Estimated by a model fitted to DFT

ML-estimated r²SCAN+rVV10 gives Pnnm CuSe2(010) on I41md NbP(103) an interface separation energy of 1.06 J/m^2.

ML-estimated r²SCAN+rVV10 gives Im-3m K(110) on Fd-3m LaRh2(110) an interface separation energy of 0.94 J/m^2.

ML-estimated r²SCAN+rVV10 gives the Au(111)/LaInO3(100) interface (remark: this method failed a lab check: a work of adhesion's change between two substrates) a work of interfacial separation per unit area of 0.94 J/m^2.

ML-estimated r²SCAN+rVV10 predicts that Pd2B(110) with a ZrTe2(0001) overlayer has an interface separation energy of 1.11 J/m^2.

ML-estimated r²SCAN+rVV10 predicts that GeSb2Te4(0001) with a Mo2GaC(0001) overlayer (remark: this method failed a lab check: work of separation) has an interface separation energy of 2.19 J/m^2.

ML-estimated r²SCAN+rVV10 predicts that Bi2Te2Se(0001) with an Al(100) overlayer (remark: this method failed a lab check: work of separation) has an interface separation energy of 0.43 J/m^2.

ML-estimated r²SCAN+rVV10 gives AlAs(111)B with a HoRh(111) overlayer (remark: this method failed a lab check: work of separation) an interface separation energy of 2.77 J/m^2.

ML-estimated r²SCAN+rVV10 predicts that SiB3(110) with an Al(100) overlayer (remark: this method failed a lab check: work of separation) has an interface separation energy of 2.29 J/m^2.

ML-estimated r²SCAN+rVV10 predicts that RuSb2(101) with a LaSb(100) overlayer (remark: this method failed a lab check: work of separation) has an interface separation energy of 1.6 J/m^2.

ML-estimated r²SCAN+rVV10 predicts that I4/mcm Mo5Ge3(101) on P42/mnm MoO2(100) has an interface separation energy of 2.36 J/m^2.

ML-estimated r²SCAN+rVV10 predicts that PtSn2(110) with a Pd2Si(10-10) overlayer has an interface separation energy of 2.24 J/m^2.

ML-estimated r²SCAN+rVV10 gives Pmc21 AlGaN2(010) [wurtzite (10-10)] on Fm-3m K2S(111) an interface separation energy of 0.66 J/m^2.

ML-estimated r²SCAN+rVV10 gives NaBr(100) with a LiO(10-12) overlayer an interface separation energy of 0.64 J/m^2.

ML-estimated r²SCAN+rVV10 gives Sn(100) on Ca-ended CaTiO3(010) (orthorhombic perovskite structure) (remark: this method failed a lab check: a work of adhesion's change between two substrates) a work of interfacial separation per unit area of 0.53 J/m^2.

ML-estimated r²SCAN+rVV10 predicts that Fm-3m Co2MnSi(211) on P63/mmc NiAs(10-10) has an interface separation energy of 2.48 J/m^2.

ML-estimated r²SCAN+rVV10 predicts that P63/mcm Zr5Al3C(10-10) on Pm-3m LaPd3(100) has an interface separation energy of 3.96 J/m^2.

ML-estimated r²SCAN+rVV10 predicts that Ti2O(0001) with a LiPd(10-11) overlayer has an interface separation energy of 3.61 J/m^2.

ML-estimated r²SCAN+rVV10 predicts that Fd-3m PrPt2(110) on Pm-3m Sc3InN(110) has an interface separation energy of 3.03 J/m^2.

ML-estimated r²SCAN+rVV10 predicts that MgTe(11-20) with a hexagonal CdS(0001)A overlayer has an interface separation energy of 0.36 J/m^2.

ML-estimated r²SCAN+rVV10 predicts that TiB2(0001) with a TiGa3(112) overlayer has an interface separation energy of 4.21 J/m^2.

ML-estimated r²SCAN+rVV10 gives ScAlO3(001) with a zinc-blende BN(110) overlayer an interface separation energy of 1.9 J/m^2.

ML-estimated r²SCAN+rVV10 gives Pr2O2S(0001) with a V3Ge(111) overlayer (remark: this method failed a lab check: work of separation) an interface separation energy of 2.4 J/m^2.

ML-estimated r²SCAN+rVV10 gives Ge(111) with a Hf5Ge3(0001) overlayer (remark: this method failed a lab check: work of separation) an interface separation energy of 2.71 J/m^2.

ML-estimated r²SCAN+rVV10 predicts that Gd2BiO2(103) with a W2B(101) overlayer has an interface separation energy of 2.69 J/m^2.

ML-estimated r²SCAN+rVV10 gives orthorhombic CaSnO3(100) with a KHgF3(110) overlayer an interface separation energy of 1.77 J/m^2.

ML-estimated r²SCAN+rVV10 gives YZn(100) with a LaPt2(110) overlayer an interface separation energy of 3.29 J/m^2.

ML-estimated r²SCAN+rVV10 gives Na2HgO2(110) with a V3Si(110) overlayer (remark: this method failed a lab check: work of separation) an interface separation energy of 3.59 J/m^2.

ML-estimated r²SCAN+rVV10 gives Pd2Si(0001) with a CoSi2(111) overlayer an interface separation energy of 2.96 J/m^2.

ML-estimated r²SCAN+rVV10 gives CoPt(101) with a K(100) overlayer an interface separation energy of 1.49 J/m^2.

ML-estimated r²SCAN+rVV10 gives Hf(10-10) with a TiSi(001) overlayer an interface separation energy of 3.58 J/m^2.

ML-estimated r²SCAN+rVV10 predicts that P6/mmm YSi2(11-20) on P63/m Nb3Se4(10-10) has an interface separation energy of 1.28 J/m^2.

ML-estimated r²SCAN+rVV10 gives CaMg2As2(0001) with a PbS(111) overlayer an interface separation energy of 0.86 J/m^2.